thallium mercury zinc fluoride Tl3HgZn2F9 (No. 164)
functional: ML-hybrid DFT (HSE06)
predicted electronic band gap: 4.41 eV

amorphous Sb22Ge5Se65S8
functional: ML-r²SCAN+rVV10
remark: a learned potential made the glass
gravimetric density: 4.68 g/cm³

B solute in Co at 400 K
functional: ML-DFT (r2SCAN)
Gibbs free energy of grain boundary segregation: -1.47 eV

PdSiF6 (No. 148), at T = 300 K
functional: ML-DFT (r2SCAN)
κ_lat without phonon-isotope scattering: 8.4 W/(m·K)

melt-quenched amorphous SiAlON (35.4 at.% Si, 2.7 at.% Al, 36.6 at.% O and 25.4 at.% N)
functional: ML-r²SCAN with HSE06's shift
remark: a learned potential made the glass; this method failed a lab check
predicted Tauc band gap: 5.35 eV

intermetallic ScAuIn (No. 189), (10-10)-oriented surface
functional: ML-DFT (r2SCAN)
E_vac − EF: 4.16 eV

melt-quenched amorphous aluminum germanium lanthanum silicon oxide (Ge/(Al+Ge+La+Si) = 0.18, La/(Al+Ge+La+Si) = 0.1, Si/(Al+Ge+La+Si) = 0.04)
functional: ML-DFT (r2SCAN)
remark: a learned potential made the glass
form. energy: -3.00 eV/atom

crystalline MoWN2 gate on a-SiO2
functional: ML-DFT (r2SCAN)
remark: a learned potential made the glass; this method failed a lab check
Φm,eff: 4.44 eV